LaNi3O6 in C2/m, (10-1) surface / ML-r2SCAN+U / ionization potential 5.29 eV
tetragonal Ca3Gd3Tl5O14 in I4/mmm / ML-HSE06 / predicted band gap 0.37 eV
VTe2/ML HfSe2 contact / ML-r2SCAN+rVV10 / unrelaxed work of separation 0.27 J/m²
glassy Mo-Sr (47 at.% Sr, balance Mo) / ML-r²SCAN (remark: a learned potential made the glass) / density 4.75 g/cm³
hexagonal LaNbB4(10-10) slab in P6/mmm / an ML model of the study of adsorption in HSE06+D4 (starting from r2SCAN's structures) / adsorption energy of H by HSE06+D4 -1.21 eV
monoclinic MgPt3Ge2 in C2/m / ML-r²SCAN / predicted band gap 0.00 eV
Pb5Bi21MnThTe20Se4S4 in Cm / ML-r2SCAN+rVV10 / formation energy -0.39 eV/atom
orthorhombic Ga2AgAsS6 in Pmmm / ML-HSE06 / electronic permittivity 6.05
tetragonal NiSb2S4(110) slab in P42/mbc / ML-r2SCAN+U+rVV10 / ionization potential 5.60 eV
tetragonal CdSnAs2 in I-42d, arsenic-site vacancy / ML-HSE06 (remark: further charges may be stable) / transition level above valence band (+1/0) 0.27 eV
junction between InAlAs (In content 31.25%) and ZnCdSe (Zn content 50%) grown on InP(110) / ML-HSE06 + spin-orbit coupling (remark: this method failed a lab check) / hole barrier from the first layer into the second 0.68 eV
Ti(0001) on top of HfGeO4(112) / ML-r2SCAN+rVV10 with HSE06 band edges / electron barrier 1.88 eV
LaPd3–Si(110) interface, with segregated O / ML-r²SCAN / interface energy -1.19 J/m²
silicon strontium barium oxide glass (Sr/(Si+Sr+Ba) = 0.34, Ba/(Si+Sr+Ba) = 0.05) / ML-r²SCAN (remark: a learned potential made the glass) / predicted gap with tail states 4.28 eV
hexagonal Pt in P63/mmc, dilute Ba dopant / ML-r²SCAN / heat of solution from its element 0.83 eV
BaNb4O6(001) [P4/mmm] deposited on MoO3(100) [Pnma] / ML-r2SCAN+rVV10 (remark: this method failed a lab check) / work of separation 1.58 J/m²
hexagonal Rb4Mg7Te9(10-12) slab in P6422, from the bulk band edges / ML-HSE06 / ionization potential 5.09 eV
orthorhombic Na3Zn3In10Bi3P36 in Pnma / ML-HSE06 with spin-orbit coupling / predicted band gap 0.99 eV
hexagonal Gd2Ga2NiGePt3(10-11) slab in P63/mmc / ML-r²SCAN / surface energy 1.40 J/m2
Sn15TeN2 in P4/mnc / ML-r2SCAN+rVV10 / formation energy 0.08 eV/atom
Ni2Ge–6H-SiC(000-1) interface / ML-r2SCAN with HSE06 band edges (remark: this method failed a lab check) / electron barrier 0.99 eV
Tc in the Al matrix (T = 500 K) / ML-r²SCAN / free energy of segregation to grain boundaries -0.28 eV
junction between Ca0.5Pb0.5Zr0.5Sn0.5O3 and LaGaO3 grown on SrTiO3(001) / an ML model of a dielectric-dependent hybrid + spin-orbit coupling (remark: this method failed a lab check) / hole barrier from the first layer into the second 1.11 eV
monoclinic Sc3RhC4(110) slab in C2/m / ML-r²SCAN / surface energy 1.77 J/m2